Machine-learning estimates, not calculations

At the estimated r2SCAN+rVV10 level, F-43m BAs(110) on Pm-3m CsPbCl3(100) shows a separation work of 0.36 J/m^2.
According to estimated r2SCAN+rVV10, hexagonal Zn(0001) deposited on cubic perovskite KTaO3(110) (remark: this method failed a lab check: work of separation) has a separation work of 0.7 J/m^2.
At the estimated r2SCAN+rVV10 level, Pnma PtSi(100) on P63/mmc Re(10-10) shows a separation work of 3.87 J/m^2.
At the estimated r2SCAN+rVV10 level, tetragonal Hf3Si2(100) deposited on orthorhombic Mo2C(101) shows a separation work of 4.54 J/m^2.
At the estimated r2SCAN+rVV10 level, cubic VN(100) deposited on rhombohedral BaGeF6(01-12) (remark: this method failed a lab check: work of separation) shows a separation work of 0.73 J/m^2.
According to estimated r2SCAN+rVV10, tetragonal CuMnAs(001) deposited on cubic HfRu(111) has a separation work of 3.84 J/m^2.
According to estimated r2SCAN+rVV10, face-centered cubic Au(100) deposited on tetragonal CuGaSe2(110) (remark: this method failed a lab check: work of separation) has a separation work of 1.08 J/m^2.
At the estimated r2SCAN+rVV10 level, face-centered cubic Au(110) deposited on rhombohedral BaNiF6(11-20) (remark: this method failed a lab check: work of separation) shows a separation work of 0.92 J/m^2.
According to estimated r2SCAN+rVV10, CsCl-type TbMg(100) deposited on monoclinic CuAl(001) has a separation work of 2.98 J/m^2.
At the estimated r2SCAN+rVV10 level, P4/mmm FeNi(001) on Fd-3m MgCu2(100) shows a separation work of 2.99 J/m^2.
According to estimated r2SCAN+rVV10, tetragonal Ni3P(101) deposited on monoclinic Nb2O5(001) (remark: this method failed a lab check: work of separation) has a separation work of 1.08 J/m^2.
According to estimated r2SCAN+rVV10, rhombohedral Ni3Se2(10-11) deposited on monoclinic Al2O3(100) (remark: this method failed a lab check: work of separation) has a separation work of 0.39 J/m^2.
According to estimated r2SCAN+rVV10, fcc Cu(100) deposited on cubic PrN(100) (remark: this method failed a lab check: work of separation) has a separation work of 1.59 J/m^2.
At the estimated r2SCAN+rVV10 level, pyrochlore Bi2Ru2O7(111) deposited on rhombohedral Bi4Se3(0001) shows a separation work of 0.67 J/m^2.
According to estimated r2SCAN+rVV10, hexagonal Be(0001) deposited on cubic LaPt2(110) has a separation work of 3.19 J/m^2.
According to estimated r2SCAN+rVV10, cuprite Cu2O(110) deposited on cubic InAs(100) has a separation work of 1.76 J/m^2.
According to estimated r2SCAN+rVV10, a film of In(101) on ThO2(111) (remark: this method failed a lab check: a work of adhesion's change between two substrates) has an ideal work of separation (W_sep) of 0.54 J/m^2.
According to estimated r2SCAN+rVV10, delafossite PtCoO2(0001) deposited on orthorhombic CaBr2(110) (remark: this method failed a lab check: work of separation) has a separation work of 1.29 J/m^2.
At the estimated r2SCAN+rVV10 level, tetragonal BaNb4O6(001) deposited on rhombohedral AgScO2(01-12) (remark: this method failed a lab check: work of separation) shows a separation work of 1.02 J/m^2.
At the estimated r2SCAN+rVV10 level, hexagonal Sc5Ge3(0001) deposited on rhombohedral TlSbTe2(01-12) (remark: this method failed a lab check: work of separation) shows a separation work of 1.85 J/m^2.
At the estimated r2SCAN+rVV10 level, tetragonal Zr3Te(100) deposited on MgCu2-type YNi2(100) shows a separation work of 3.03 J/m^2.
At the estimated r2SCAN+rVV10 level, a film of NiAl(110) on MoO3(100) (remark: this method failed a lab check: a work of adhesion's change between two substrates) shows an ideal work of separation (W_sep) of 1.33 J/m^2.
According to estimated r2SCAN+rVV10, a film of Zr(0001) on Co-terminated CoSi(111) (remark: this method has passed no lab check, and failed one on pairs that react) has an ideal work of separation (W_sep) of 4.25 J/m^2.
According to estimated r2SCAN+rVV10, cubic NiMnSb(111) deposited on cubic AcH2(111) has a separation work of 2.11 J/m^2.